Values estimated by a neural network for possibly hypothetical materials (not first-principles results)

* CaGeS2 (space group Pmn21), F on S's site: ML-HSE (remark: further charges may be stable) (+/0) level relative to the valence band maximum 1.37 eV
* C16H12BrN (space group C2, No. 5), interstitial nitrogen: ML-DD-RSH-CAM (remark: further charges may be stable) (+/0) level relative to the valence band maximum 1.45 eV
* LiBaAl3N4 (space group I41/a), Hf on Ba's site: ML-r²SCAN with HSE06 band edges (remark: further charges may be stable) (+/0) level relative to the valence band maximum 3.05 eV
* ZnTe (space group P63mc), Zn on Te's site: ML-r²SCAN+rVV10 with HSE06 band edges (remark: further charges may be stable) (+/0) level relative to the valence band maximum 0.81 eV
* Na2TiS3 (space group C2/m, No. 12), hydrogen interstitial: ML-HSE (remark: further charges may be stable) (+/0) level relative to the valence band maximum 1.65 eV
* Li2SrSiTe4 (space group Pnma, No. 62), antisite silicon on the lithium sublattice: ML-HSE (remark: further charges may be stable) (+/0) level relative to the valence band maximum 1.36 eV
* KCo5S8 (space group C2/m, No. 12), fluorine substituting for sulfur: ML-r²SCAN+rVV10 with HSE06 band edges (remark: further charges may be stable) (+/0) level relative to the valence band maximum 0.91 eV
* Sc3InS6 (space group R3, No. 146), zirconium substituting for scandium: ML-r²SCAN with HSE06 band edges (remark: further charges may be stable) (+/0) level relative to the valence band maximum 2.28 eV
* Ba2LaAgF8 (space group I4/mmm), Ba vacancy: ML-HSE (remark: further charges may be stable) (+/0) level relative to the valence band maximum 0.44 eV
* potassium hexafluorogermanate (space group P-3m1, No. 164), antimony substituting for germanium: ML-HSE (remark: further charges may be stable) (+/0) level relative to the valence band maximum 5.80 eV
* Ni3P2S8 (space group P-3m1, No. 164), fluorine substituting for sulfur: ML-DD-RSH-CAM (remark: further charges may be stable) (+/0) level relative to the valence band maximum 1.69 eV
* Sr(AsF6)F (space group P-1), interstitial F: ML-HSE (remark: further charges may be stable) (+/0) level relative to the valence band maximum 1.13 eV
* Ca3MgN2F2 (space group C2/m, No. 12), vacancy on the fluorine sublattice: ML-DD-RSH-CAM (remark: further charges may be stable) (+/0) level relative to the valence band maximum 2.27 eV
* Mg3TeSe2 (space group Cc, No. 9), cobalt substituting for magnesium: ML-r²SCAN+rVV10 with HSE06 band edges (remark: further charges may be stable) (+/0) level relative to the valence band maximum 0.34 eV
* Mg2NbN3 (space group Cmc21, No. 36), hydrogen interstitial: ML-r²SCAN with HSE06 band edges (remark: further charges may be stable) (+/0) level relative to the valence band maximum 2.95 eV
* BaO (space group P63/mmc), F on O's site: ML-DD-RSH-CAM (remark: further charges may be stable) (+/0) level relative to the valence band maximum 4.87 eV